{"compound": "YFe6GeO12", "space_group": "P-1, no. 2", "method": "ML-HSE", "estimated band gap Eg [eV]": 1.09}
{"compound": "IrCr3Sn4", "space_group": "P3m1, no. 156", "method": "ML-r²SCAN", "estimated band gap Eg [eV]": 0.00}